Estimates, from a fitted model

Table. ML-estimated refraction index.
K0.95Na0.05FeS2O8 | 1.69
LaTbO3 (lanthanum terbium oxide) | 2.08
Sr3FeRhO6 | 2.23
Mg0.056Hf0.0538Zr0.0022Al0.888N | 2.16
BaHo2MgO5 (barium holmium magnesium oxide) | 1.96
KAg11P4O16 | 1.91
Mn0.98Fe0.01Sn0.194Te0.776Sc0.04B2O6 | 1.86
Ag0.3325Cu0.0175Bi0.55I2 (silver copper bismuth iodide) [Fd-3m] | 3.00